Machine-learning estimates, not calculations

[ML-r2SCAN+rVV10] ZrW2(110) (Fd-3m)/RbSmSe2(10-14) (R-3m) junction (remark: this method failed a lab check: work of separation): ideal work of separation = 1.77 J m⁻²